* amorphous HfO$_{2}$ with a crystalline NbPt overlayer, interfacial oxygen 7 nm⁻²: ML-r2SCAN meta-GGA (remark: a learned potential made the glass) unrelaxed interfacial separation energy per unit area 3.5 J/m^2
* orthorhombic Ca$_{2}$MgGe$_{3}$ (010) surface (Cmcm): ML-r2SCAN+rVV10 surface energy 0.7 J/m^2